Estimates, from a fitted model

Columns: ML-estimated lattice thermal conductivity [W m⁻¹ K⁻¹]; ML-estimated thermal conductivity κ [W/mK]
OMnBi: 3.06, 5.3
ScOSn: 7.8, 20
OsGe3: 4.21, 7.5
ErGaS: 5.0, 13
LuAlO: 9.0, 16
CdCuGaSe3: 2.86, 1.8
LiS: 1.98, 2.5
Ta1.18Fe0.82P: 11.9, 7.8
ZnAg2GeTe4: 0.85, 1.0
FeSc2S: 7.3, 4.2
Li5ScSO2: 6.1, 7.3
DyKSb: 2.13, 4.0
Ta0.81Co0.96Ni0.04Sb: 2.72, 3.3
DyZnIn: 4.15, 20
LaCo4Sb (P6/mmm): 3.51, 10
Sb2TeI: 0.76, 0.74